an ML model of a dielectric-dependent hybrid with spin–orbit coupling predicts that the junction between Ba$_x$Sr$_{1-x}$ZrO$_3$ (x = 0.5) and LaLuO$_3$, (001) orientation, at the in-plane lattice constant of Sr$_{0.5}$Pb$_{0.5}$Zr$_{0.5}$Sn$_{0.5}$O$_3$ (remark: this method failed a lab check) has a band offset CBM(LaLuO$_3$) − CBM(Ba$_{0.5}$Sr$_{0.5}$ZrO$_3$) of 1.88 eV.
an ML model of a dielectric-dependent hybrid with spin–orbit coupling predicts that the junction between Ba$_x$Sr$_{1-x}$HfO$_3$ (x = 0.5) and SrHfO$_3$, (001) orientation, at the in-plane lattice constant of La$_{0.5}$Y$_{0.5}$Sc$_{0.5}$Lu$_{0.5}$O$_3$ (remark: this method failed a lab check) has a band offset CBM(SrHfO$_3$) − CBM(Ba$_{0.5}$Sr$_{0.5}$HfO$_3$) of 0.35 eV.
an ML model of a dielectric-dependent hybrid with spin–orbit coupling gives the junction between Ba$_x$Ca$_{1-x}$GeO$_3$ (x = 0.5) and K$_{0.5}$Ag$_{0.5}$Ta$_{0.75}$Nb$_{0.25}$O$_3$, (001) orientation, at the in-plane lattice constant of KTaO$_3$ (remark: this method failed a lab check) a band offset CBM(K$_{0.5}$Ag$_{0.5}$Ta$_{0.75}$Nb$_{0.25}$O$_3$) − CBM(Ba$_{0.5}$Ca$_{0.5}$GeO$_3$) of 1.37 eV.
an ML model of a dielectric-dependent hybrid with spin–orbit coupling gives BaSnO3/BaZr0.75Hf0.25O3 on Sr0.5Ca0.5Hf0.25Sn0.75O3(001) (remark: this method failed a lab check) a band offset CBM(BaZr$_{0.75}$Hf$_{0.25}$O$_3$) − CBM(BaSnO$_3$) of 2.07 eV.
an ML model of a dielectric-dependent hybrid with spin–orbit coupling gives LaScO3/K0.5Na0.5Ta0.75Nb0.25O3 on LaScO3(001) (remark: this method failed a lab check) a band offset CBM(K$_{0.5}$Na$_{0.5}$Ta$_{0.75}$Nb$_{0.25}$O$_3$) − CBM(LaScO$_3$) of -2.63 eV.
an ML model of a dielectric-dependent hybrid with spin–orbit coupling predicts that β-Al0.75Ga1.25O3/β-Al0.75In0.25GaO3 on β-Al0.25Ga1.75O3(001) (remark: this method failed a lab check) has a band offset CBM(β-Al$_{0.75}$In$_{0.25}$GaO$_3$) − CBM(β-Al$_{0.75}$Ga$_{1.25}$O$_3$) of -0.22 eV.
an ML model of a dielectric-dependent hybrid with spin–orbit coupling predicts that the junction between PbSnO$_3$ and SrHf$_x$Sn$_{1-x}$O$_3$ (x = 0.25), (001) orientation, at the in-plane lattice constant of Ba$_{0.5}$Pb$_{0.5}$Hf$_{0.25}$Sn$_{0.75}$O$_3$ (remark: this method failed a lab check) has a band offset CBM(SrHf$_{0.25}$Sn$_{0.75}$O$_3$) − CBM(PbSnO$_3$) of 1.01 eV.
an ML model of a dielectric-dependent hybrid with spin–orbit coupling gives the junction between KTaO$_3$ and BiSc$_x$Lu$_{1-x}$O$_3$ (x = 0.5), (001) orientation, at the in-plane lattice constant of AgTaO$_3$ (remark: this method failed a lab check) a band offset CBM(BiSc$_{0.5}$Lu$_{0.5}$O$_3$) − CBM(KTaO$_3$) of 0.92 eV.
an ML model of a dielectric-dependent hybrid with spin–orbit coupling predicts that the junction between La$_x$Bi$_{1-x}$GaO$_3$ (x = 0.5) and Ba$_x$Pb$_{1-x}$TiO$_3$ (x = 0.5), (001) orientation, at the in-plane lattice constant of KTaO$_3$ (remark: this method failed a lab check) has a band offset CBM(Ba$_{0.5}$Pb$_{0.5}$TiO$_3$) − CBM(La$_{0.5}$Bi$_{0.5}$GaO$_3$) of -1.28 eV.
an ML model of a dielectric-dependent hybrid with spin–orbit coupling predicts that the junction between β-(Al$_x$Ga$_{1-x}$)$_2$O$_3$ (x = 0.375) and β-(Al$_x$Ga$_{1-x}$)$_2$O$_3$ (x = 0.625), (001) orientation, at the in-plane lattice constant of β-Ga$_2$O$_3$ (remark: this method failed a lab check) has a band offset CBM(β-Al$_{1.25}$Ga$_{0.75}$O$_3$) − CBM(β-Al$_{0.75}$Ga$_{1.25}$O$_3$) of 0.46 eV.
an ML model of a dielectric-dependent hybrid with spin–orbit coupling gives β-Ga2O3/β-Al1.5Ga0.5O3 on β-Al0.75Ga1.25O3(010) (remark: this method failed a lab check) a band offset CBM(β-Al$_{1.5}$Ga$_{0.5}$O$_3$) − CBM(β-Ga$_2$O$_3$) of 1.55 eV.
an ML model of a dielectric-dependent hybrid with spin–orbit coupling gives the junction between Sr$_x$Pb$_{1-x}$SnO$_3$ (x = 0.5) and KTa$_x$Nb$_{1-x}$O$_3$ (x = 0.75), (001) orientation, at the in-plane lattice constant of SrTiO$_3$ (remark: this method failed a lab check) a band offset CBM(KTa$_{0.75}$Nb$_{0.25}$O$_3$) − CBM(Sr$_{0.5}$Pb$_{0.5}$SnO$_3$) of -0.68 eV.
an ML model of a dielectric-dependent hybrid with spin–orbit coupling predicts that BaSnO3/LaSc0.25Y0.75O3 on PbHfO3(001) (remark: this method failed a lab check) has a band offset CBM(LaSc$_{0.25}$Y$_{0.75}$O$_3$) − CBM(BaSnO$_3$) of 3.95 eV.
an ML model of a dielectric-dependent hybrid with spin–orbit coupling gives LaGa0.75Sc0.25O3/SrSnO3 on CaTiO3(001) (remark: this method failed a lab check) a band offset CBM(SrSnO$_3$) − CBM(LaGa$_{0.75}$Sc$_{0.25}$O$_3$) of -2.43 eV.
an ML model of a dielectric-dependent hybrid with spin–orbit coupling gives the junction between Ba$_x$Pb$_{1-x}$TiO$_3$ (x = 0.5) and CaTiO$_3$, (001) orientation, at the in-plane lattice constant of La$_{0.5}$Y$_{0.5}$ScO$_3$ (remark: this method failed a lab check) a band offset CBM(CaTiO$_3$) − CBM(Ba$_{0.5}$Pb$_{0.5}$TiO$_3$) of 0.35 eV.
an ML model of a dielectric-dependent hybrid with spin–orbit coupling gives the junction between β-(In$_x$Ga$_{1-x}$)$_2$O$_3$ (x = 0.25) and β-(In$_x$Ga$_{1-x}$)$_2$O$_3$ (x = 0.125), ($\bar{2}$01) orientation, at the in-plane lattice constant of β-Ga$_2$O$_3$ (remark: this method failed a lab check) a band offset CBM(β-In$_{0.25}$Ga$_{1.75}$O$_3$) − CBM(β-In$_{0.5}$Ga$_{1.5}$O$_3$) of 0.12 eV.
an ML model of a dielectric-dependent hybrid with spin–orbit coupling gives the junction between SrZr$_x$Sn$_{1-x}$O$_3$ (x = 0.75) and BaSnO$_3$, (001) orientation, at the in-plane lattice constant of PrScO$_3$ (remark: this method failed a lab check) a band offset CBM(BaSnO$_3$) − CBM(SrZr$_{0.75}$Sn$_{0.25}$O$_3$) of -2.92 eV.
an ML model of a dielectric-dependent hybrid with spin–orbit coupling gives the junction between Ca$_x$Pb$_{1-x}$HfO$_3$ (x = 0.5) and SrTiO$_3$, (001) orientation, at the in-plane lattice constant of SrHfO$_3$ (remark: this method failed a lab check) a band offset CBM(SrTiO$_3$) − CBM(Ca$_{0.5}$Pb$_{0.5}$HfO$_3$) of -1.78 eV.
an ML model of a dielectric-dependent hybrid with spin–orbit coupling gives the junction between β-Al$_{1.25}$In$_{0.5}$Ga$_{0.25}$O$_3$ and β-Al$_{1.5}$In$_{0.25}$Ga$_{0.25}$O$_3$, (010) orientation, at the in-plane lattice constant of β-Al$_{0.5}$Ga$_{1.5}$O$_3$ (remark: this method failed a lab check) a band offset CBM(β-Al$_{1.5}$In$_{0.25}$Ga$_{0.25}$O$_3$) − CBM(β-Al$_{1.25}$In$_{0.5}$Ga$_{0.25}$O$_3$) of 0.63 eV.
an ML model of a dielectric-dependent hybrid with spin–orbit coupling predicts that the junction between K$_x$Ag$_{1-x}$NbO$_3$ (x = 0.5) and PbTiO$_3$, (001) orientation, at the in-plane lattice constant of SrTiO$_3$ (remark: this method failed a lab check) has a band offset CBM(PbTiO$_3$) − CBM(K$_{0.5}$Ag$_{0.5}$NbO$_3$) of 0.46 eV.
an ML model of a dielectric-dependent hybrid with spin–orbit coupling predicts that Ba0.5Sr0.5HfO3/LaGa0.25Sc0.75O3 on SrHfO3(001) (remark: this method failed a lab check) has a band offset CBM(LaGa$_{0.25}$Sc$_{0.75}$O$_3$) − CBM(Ba$_{0.5}$Sr$_{0.5}$HfO$_3$) of 0.74 eV.
an ML model of a dielectric-dependent hybrid with spin–orbit coupling gives the junction between NaTa$_x$Sb$_{1-x}$O$_3$ (x = 0.25) and LaAlO$_3$, (001) orientation, at the in-plane lattice constant of SrTiO$_3$ (remark: this method failed a lab check) a band offset CBM(LaAlO$_3$) − CBM(NaTa$_{0.25}$Sb$_{0.75}$O$_3$) of 1.70 eV.
an ML model of a dielectric-dependent hybrid with spin–orbit coupling predicts that the junction between La$_x$Bi$_{1-x}$AlO$_3$ (x = 0.5) and SrSnO$_3$, (001) orientation, at the in-plane lattice constant of KTaO$_3$ (remark: this method failed a lab check) has a band offset CBM(SrSnO$_3$) − CBM(La$_{0.5}$Bi$_{0.5}$AlO$_3$) of -0.48 eV.
an ML model of a dielectric-dependent hybrid with spin–orbit coupling gives the junction between β-(In$_x$Ga$_{1-x}$)$_2$O$_3$ (x = 0.125) and β-AlIn$_x$Ga$_{1-x}$O$_3$ (x = 0.25), (001) orientation, at the in-plane lattice constant of β-Al$_{0.75}$Ga$_{1.25}$O$_3$ (remark: this method failed a lab check) a band offset CBM(β-AlIn$_{0.25}$Ga$_{0.75}$O$_3$) − CBM(β-In$_{0.25}$Ga$_{1.75}$O$_3$) of 0.73 eV.